Task: estimate the ML-HSE06 + SOC result for an In₀.₁₂₅Ga₀.₈₇₅As₀.₀₆₂₅Sb₀.₉₃₇₅/InₓAl₁₋ₓAs (x = 0.75) heterostructure (substrate: InAs₀.₆₂₅Sb₀.₃₇₅(001)) (remark: this method failed a lab check).
Answer: electron barrier from the first layer into the second -0.4 eV

Task: estimate the ML-HSE06 + SOC result for an InₓAl₁₋ₓAs (x = 0.125)/AlₓGa₁₋ₓAs (x = 0.9375) heterostructure (substrate: GaAs(110)) (remark: this method failed a lab check).
Answer: electron barrier from the first layer into the second 0.0 eV

Task: estimate the ML-HSE06 + SOC result for an In₀.₁₂₅Al₀.₃₁₂₅Ga₀.₅₆₂₅As/InₓGa₁₋ₓP (x = 0.625) heterostructure (substrate: In₀.₂₅Al₀.₇₅As(001)) (remark: this method failed a lab check).
Answer: electron barrier from the first layer into the second -0.1 eV

Q: What does ML-HSE06 + SOC give for an AlₓGa₁₋ₓAs (x = 0.5)/Zn₀.₆₈₇₅Mg₀.₃₁₂₅S₀.₄₃₇₅Te₀.₅₆₂₅ heterostructure (substrate: InP(110)) (remark: this method failed a lab check)?
A: The electron barrier from the first layer into the second is 0.3 eV.

Q: What does ML-HSE06 + SOC give for an AlAs₁₋ₓSbₓ (x = 0.25)/Al₀.₂₅Ga₀.₇₅As₀.₆₂₅Sb₀.₃₇₅ heterostructure (substrate: InP(001)) (remark: this method failed a lab check)?
A: The electron barrier from the first layer into the second is -0.1 eV.

Q: What does ML-HSE06 + SOC give for an InP/In₀.₆₂₅Al₀.₃₇₅As₀.₆₂₅P₀.₃₇₅ heterostructure (substrate: InP(001)) (remark: this method failed a lab check)?
A: The electron barrier from the first layer into the second is 0.2 eV.

Q: What does ML-HSE06 + SOC give for an Al₀.₃₇₅Ga₀.₆₂₅As₀.₀₆₂₅P₀.₉₃₇₅/GaAs heterostructure (substrate: GaAs(001)) (remark: this method failed a lab check)?
A: The electron barrier from the first layer into the second is 0.0 eV.

Q: What does ML-HSE06 + SOC give for an InₓAl₁₋ₓAs (x = 0.3125)/Si₁₋ₓGeₓ (x = 0.4375) heterostructure (substrate: InP(001)) (remark: this method failed a lab check)?
A: The electron barrier from the first layer into the second is -0.7 eV.

Q: What does ML-HSE06 + SOC give for an In₀.₈₁₂₅Ga₀.₁₈₇₅As₀.₈₇₅Sb₀.₁₂₅/In₀.₄₃₇₅Al₀.₅₆₂₅As₀.₄₃₇₅Sb₀.₅₆₂₅ heterostructure (substrate: GaSb(001)) (remark: this method failed a lab check)?
A: The electron barrier from the first layer into the second is 1.0 eV.

Task: estimate the ML-HSE06 + SOC result for an InₓGa₁₋ₓAs (x = 0.125)/In₀.₅Ga₀.₅As₀.₁₂₅P₀.₈₇₅ heterostructure (substrate: GaAs(001)) (remark: this method failed a lab check).
Answer: electron barrier from the first layer into the second 0.2 eV

Q: What does ML-HSE06 + SOC give for an InₓAl₁₋ₓP (x = 0.625)/GaP heterostructure (substrate: Si₀.₇₅Ge₀.₂₅(001)) (remark: this method failed a lab check)?
A: The electron barrier from the first layer into the second is 0.0 eV.

Q: What does ML-HSE06 + SOC give for an In₀.₉₃₇₅Al₀.₀₆₂₅As₀.₃₇₅P₀.₆₂₅/AlₓGa₁₋ₓSb (x = 0.5625) heterostructure (substrate: GaSb(001)) (remark: this method failed a lab check)?
A: The electron barrier from the first layer into the second is 1.0 eV.

Task: estimate the ML-HSE06 + SOC result for a Si₀.₆₈₇₅Ge₀.₁₈₇₅Sn₀.₁₂₅/Si₁₋ₓGeₓ (x = 0.25) heterostructure (substrate: GaAs(110)) (remark: this method failed a lab check).
Answer: electron barrier from the first layer into the second -0.1 eV

Task: estimate the ML-HSE06 + SOC result for Al0.3125Ga0.6875As0.75P0.25/Zn0.5Cd0.5Se on InP(001) (remark: this method failed a lab check).
Answer: electron barrier from the first layer into the second -0.4 eV

Task: estimate the ML-HSE06 + SOC result for a Si₁₋ₓGeₓ (x = 0.1875)/Si₀.₄₆₈₇₅Ge₀.₄₃₇₅Sn₀.₀₉₃₇₅ heterostructure (substrate: Si(001)) (remark: this method failed a lab check).
Answer: electron barrier from the first layer into the second 0.1 eV

Task: estimate the ML-HSE06 + SOC result for a ZnₓCd₁₋ₓSe (x = 0.0625)/CdₓMg₁₋ₓS (x = 0.6875) heterostructure (substrate: Zn₀.₃₇₅Cd₀.₆₂₅Se(001)) (remark: this method failed a lab check).
Answer: electron barrier from the first layer into the second 0.5 eV

Q: What does ML-HSE06 + SOC give for In0.8125Ga0.1875As0.6875P0.3125/AlAs0.4375P0.5Sb0.0625 on In0.0625Al0.375Ga0.5625As(001) (remark: this method failed a lab check)?
A: The electron barrier from the first layer into the second is 0.3 eV.

Q: What does ML-HSE06 + SOC give for a GaAs₁₋ₓSbₓ (x = 0.5)/In₀.₅Al₀.₅As₀.₉₃₇₅Sb₀.₀₆₂₅ heterostructure (substrate: InAs₀.₉₃₇₅Sb₀.₀₆₂₅(001)) (remark: this method failed a lab check)?
A: The electron barrier from the first layer into the second is 0.1 eV.

Task: estimate the ML-HSE06 + SOC result for an InₓGa₁₋ₓAs (x = 0.8125)/In₀.₁₂₅Al₀.₇₅Ga₀.₁₂₅As₀.₄₃₇₅Sb₀.₅₆₂₅ heterostructure (substrate: GaSb(110)) (remark: this method failed a lab check).
Answer: electron barrier from the first layer into the second 1.2 eV

Q: What does ML-HSE06 + SOC give for a Hg₀.₅₆₂₅Cd₀.₄₃₇₅S₀.₇₅Se₀.₂₅/GaAs₁₋ₓSbₓ (x = 0.875) heterostructure (substrate: InP(001)) (remark: this method failed a lab check)?
A: The electron barrier from the first layer into the second is 1.2 eV.

Q: What does ML-HSE06 + SOC give for an InₓGa₁₋ₓAs (x = 0.5625)/In₀.₃₇₅Al₀.₆₂₅As₀.₄₃₇₅P₀.₅₆₂₅ heterostructure (substrate: InP(001)) (remark: this method failed a lab check)?
A: The electron barrier from the first layer into the second is 0.7 eV.

Q: What does ML-HSE06 + SOC give for an InₓAl₁₋ₓN (x = 0.3125)/In₀.₁₈₇₅Al₀.₁₈₇₅Ga₀.₆₂₅N heterostructure (substrate: Al₀.₅Ga₀.₅N(101̄0)) (remark: this method failed a lab check)?
A: The electron barrier from the first layer into the second is -0.1 eV.

Q: What does ML-HSE06 + SOC give for an InₓGa₁₋ₓAs (x = 0.125)/AlₓGa₁₋ₓAs (x = 0.75) heterostructure (substrate: AlAs(001)) (remark: this method failed a lab check)?
A: The electron barrier from the first layer into the second is 0.4 eV.

Task: estimate the ML-HSE06 + SOC result for Zn0.6875Mg0.3125S0.1875Se0.8125/In0.0625Al0.9375As on InP(001) (remark: this method failed a lab check).
Answer: electron barrier from the first layer into the second 0.1 eV

Q: What does ML-HSE06 + SOC give for a GaAs₁₋ₓSbₓ (x = 0.125)/AlAs₁₋ₓPₓ (x = 0.125) heterostructure (substrate: Al₀.₇₅Ga₀.₂₅As(001)) (remark: this method failed a lab check)?
A: The electron barrier from the first layer into the second is 0.1 eV.

Q: What does ML-HSE06 + SOC give for an InₓGa₁₋ₓAs (x = 0.3125)/HgₓCd₁₋ₓS (x = 0.3125) heterostructure (substrate: InP(001)) (remark: this method failed a lab check)?
A: The electron barrier from the first layer into the second is -0.2 eV.

Task: estimate the ML-HSE06 + SOC result for a Zn₀.₁₂₅Mg₀.₈₇₅S₀.₈₇₅Se₀.₁₂₅/InₓAl₁₋ₓAs (x = 0.6875) heterostructure (substrate: Si₀.₅Ge₀.₅(001)) (remark: this method failed a lab check).
Answer: electron barrier from the first layer into the second -0.5 eV

Q: What does ML-HSE06 + SOC give for Si0.71875Ge0.28125/Si on Ge(001) (remark: this method failed a lab check)?
A: The electron barrier from the first layer into the second is -0.2 eV.

Task: estimate the ML-HSE06 + SOC result for an InₓGa₁₋ₓAs (x = 0.625)/In₀.₁₂₅Al₀.₈₇₅As₀.₅Sb₀.₅ heterostructure (substrate: GaSb(001)) (remark: this method failed a lab check).
Answer: electron barrier from the first layer into the second 1.1 eV

Q: What does ML-HSE06 + SOC give for In0.3125Al0.3125Ga0.375As/In0.875Al0.125As0.375P0.625 on In0.49Ga0.51As(001) (remark: this method failed a lab check)?
A: The electron barrier from the first layer into the second is -0.1 eV.

Task: estimate the ML-HSE06 + SOC result for In0.375Ga0.625As0.4375Sb0.5625/In0.3125Ga0.6875As0.4375Sb0.5625 on In0.25Ga0.75As(001) (remark: this method failed a lab check).
Answer: electron barrier from the first layer into the second 0.0 eV

Q: What does ML-HSE06 + SOC give for a GaAs₁₋ₓPₓ (x = 0.125)/InₓAl₁₋ₓP (x = 0.8125) heterostructure (substrate: InP(001)) (remark: this method failed a lab check)?
A: The electron barrier from the first layer into the second is 0.3 eV.